Learned estimates of DFT results for known or invented materials:

crystal & symmetry & theory & remark & result \\
\hline
Na7AlSi14N24 & Cc & ML-r²SCAN & - & effective mass of a hole (m*h) 3.0 m₀ \\
ScBiMnFeO6 & Pc & ML-r²SCAN+U & - & ΔEf -2.2 eV atom⁻¹ \\
LaAl0.5In0.5O3/BaZr0.5Ti0.5O3, coherently strained to (001)-oriented SrTiO3 & - & an ML model of a dielectric-dependent hybrid + spin-orbit coupling & this method failed a lab check & conduction band offset of the second layer with respect to the first layer -2.3 eV \\
LaYCo4Ge4 & P4/mmm & ML-r²SCAN & - & bulk modulus B 109 GPa \\
Al2RhO5 & Cmcm & ML-r²SCAN & - & ΔEf -2.3 eV atom⁻¹ \\
Ba2Cd2Se3S & R3m & ML-r²SCAN & - & electronic contribution to the dielectric constant from r2SCAN 5.6 \\
BL TaI2 & - & ML-r²SCAN+rVV10 & this method failed a lab check & separation energy per unit area 0.26 J/m2 \\
TaS2(0001) on an AgGaS2(101) substrate & - & ML-r²SCAN+rVV10 with HSE06 band edges & this method failed a lab check & n-type Schottky barrier height 1.8 eV \\
IV7O19 & P-6c2 & ML-r²SCAN & - & εs 23 \\
BaF2(111)/K2MgH4(001) interface & - & ML-r²SCAN+rVV10 with HSE06 band edges & - & valence band offset of the film with respect to the substrate -4.7 eV \\
hexagonal Si3N4(10-10)/Nb2O5(001) interface & - & ML-r²SCAN+rVV10 with HSE06 band edges & - & valence band offset of the film with respect to the substrate 1.8 eV \\
BL NiBr2 & - & ML-r²SCAN+rVV10 & this method failed a lab check & separation energy per unit area 0.22 J/m2 \\